Predictions of a model fitted to DFT for materials that may not exist (not calculations)

1. CuN2F2 (C2/m): ML-r2SCAN+rVV10 formation enthalpy -1.1 eV atom⁻¹